compound & symmetry & method & splitting between the lowest CB and the next like-spin CB [eV] \\
\hline
Mn2SiF8 & C2/m, #12 & ML-r2SCAN+U & 1.0 \\
lanthanum chloromolybdate (LaMoO4Cl) & I-4c2, #120 & ML-r2SCAN+U & 0.2 \\